Estimates for ideal, clean interfaces

Within surrogate r2SCAN+rVV10, MgAg(110) [Pm3̄m]/CuGaSe₂(101) [I4̄2d] (remark: this method failed a lab check: work of separation) is found to have a separation work of 1.09 J m-2. CaAg(010) [Cmcm]/MnTe(101̄2) [P6₃/mmc] was studied in surrogate r2SCAN+rVV10 (remark: this method failed a lab check: work of separation), where its separation work equals 1.32 J m-2. Within surrogate r2SCAN+rVV10, the ReB₂(112̄0)–W(110) interface (remark: this method has passed no lab check, and failed one on pairs that react) is found to have an ideal work of separation (W_sep) of 5.84 J m-2. Within surrogate r2SCAN+rVV10, CoGe(110) [C2/m]/Ti₉Se₂(010) [Pbam] is found to have a separation work of 2.76 J m-2. Within surrogate r2SCAN+rVV10, Pnma FeB(110) on P63/mmc Hf(0001) is found to have a separation work of 3.98 J m-2. RuAl(100) [Pm3̄m]/ThRh₃(110) [Pm3̄m] was studied in surrogate r2SCAN+rVV10, where its separation work equals 5.06 J m-2. Within surrogate r2SCAN+rVV10, LaRu₂(110) [Fd3̄m]/Mo(110) [Im3̄m] is found to have a separation work of 4.51 J m-2. Within surrogate r2SCAN+rVV10, P63/mmc Re(0001) on Pm-3m PdCu3(110) is found to have a separation work of 3.73 J m-2. Within surrogate r2SCAN+rVV10, P3221 SiO2(10-11) on Ibam Ba2ZnBi2(010) is found to have a separation work of 1.41 J m-2. I4/mmm Ba4As2O(101) on R-3m B(10-11) was studied in surrogate r2SCAN+rVV10, where its separation work equals 1.69 J m-2. Within surrogate r2SCAN+rVV10, LiO(0001) [P6₃/mmc]/InPS₄(100) [I4̄] is found to have a separation work of 0.37 J m-2. Within surrogate r2SCAN+rVV10, the N-terminated tungsten carbide-type TaN(101̄2)–Pd(001) interface (remark: this method has passed no lab check, and failed one on pairs that react) is found to have an ideal work of separation (W_sep) of 2.45 J m-2.